This document contains no calculations or measurements, only machine-learned estimates of what each named method would give. Some random noise has been added.

Next is a defect pair in SiGe, ordered as zinc blende (the real alloy is random) with a single Ca atom replacing Ge next to an interstitial Zn atom, where ML-predicted HSE06 puts the complex binding energy (sum of the two neutral formation energies minus that of the neutral pair) at about 2.8 eV.
In this work, the neutral complex binding energy for Ta at a site normally held by Si with interstitial O as its nearest neighbour in SiGe at the ML-predicted HSE06 level is 1.6 eV.
The entry for the Pt_i defect at the interface between LaCu2 (relaxed from COD 1524225) and Si(001) (remark: an idealized interface) records the ML-predicted r2SCAN dopant segregation energy (best interface site relative to the semiconductor interior, negative if the interface is preferred) as -3.47 eV.
The pair binding energy (energy of the isolated neutral defects minus that of the neutral pair) that ML-predicted HSE06 assigns to Sn on the B sublattice paired with the B vacancy at nearest-neighbour distance in bulk hexagonal BN is 6.9 eV.
With ML-predicted HSE06, the binding energy (separated minus paired, all defects neutral) for one Si atom in place of a host O atom as a nearest neighbour of one Fe atom in an interstitial position in rutile TiO2 is about 0.1 eV.
For reference, the ML-predicted r2SCAN segregation energy (negative when the best interface site is more stable than a site inside the semiconductor) for amorphous Sn0.6Zn0.4O1.6 on Si(001) with Ta at an interstitial site at the interface (remark: an idealized interface; a learned potential made the glass) is -0.4 eV.
Next is NbIr on Si(110) with an interstitial F atom at the interface (remark: an idealized interface), where ML-predicted r2SCAN puts the dopant segregation energy at -2.0 eV.
Question: For Au at a site normally held by Zn directly beside one vanadium atom in an interstitial position in zinc-blende ZnS (remark: all defects neutral), what is the binding energy in ML-predicted HSE06? Answer: 4.02 eV.
ML-predicted r2SCAN | one B atom in place of a host Si atom at the interface between Fe3Si and Si(111) (remark: an idealized interface) | interface segregation energy (referenced to the dopant inside the semiconductor, negative if the best interface site attracts it) | -0.3 eV
For reference, the ML-predicted r2SCAN+rVV10 relaxed interfacial work of separation for the Mo(110)/ZrN(110) (rock salt structure) stack with 13.5 atoms/nm² of H between the layers (remark: this method has passed no lab check, and failed one on pairs that react) is 2.4 J/m2.
The ML-predicted r2SCAN result for the interfacial work of separation (both surfaces relaxed, impurity retained by the one that binds it more strongly) of the TiAl(101)/HfO2(-111) (baddeleyite structure) interface after the addition of Mg at 2.3 atoms per nm² (remark: not checked against measurements) is about 0.64 J/m².
In the case of the Mo (bcc)/Ge(001) heterointerface hosting substitutional Ga on the Ge site (remark: an idealized interface), the dopant segregation energy from ML-predicted r2SCAN is -0.63 eV.
ML-predicted HSE06 pair binding strength (energy by which the neutral pair lies below its separate neutral constituents) for zircon, ZrSiO4 with a vacancy on the Si sublattice sitting right next to vanadium at a site normally held by Zr: about 5.5 eV.
In the ML-predicted r2SCAN description of the Ce(111)/PtCoO2(11-20) (delafossite structure) boundary decorated with 2.3e14 atoms/cm² of Cr (remark: not checked against measurements), the relaxed work of separation is 5.53 J/m².
For a system consisting of Al(111) on tetragonal zirconia-type HfO2(101) with N impurities at 8.9e14 cm⁻² trapped beneath the film (remark: not checked against measurements), the ML-predicted r2SCAN work of separation (relaxed separated slabs minus the joined interface, per unit area, with the impurity on its preferred side) is about 2.6 J/m².
Result for the Ta interstitial at the interface of Si(110) with an overlayer of TiPt8 (remark: an idealized interface), ML-predicted r2SCAN level, best-site segregation energy (interface minus semiconductor interior): -1.89 eV.
